TiZn2GeN4 in P1, Ge on N's site by ML-HSE06 hybrid DFT (remark: further charges may be stable) -> transition level above valence band (0/-1) 2.2 eV